Machine-learning estimates, not calculations

## Pmmn Ag3Sn(100) on P63/mmc InGaO3(0001)
ML-estimated r²SCAN+rVV10 results
remark: this method failed a lab check: work of separation
work of separation W_sep: 0.75 J/m^2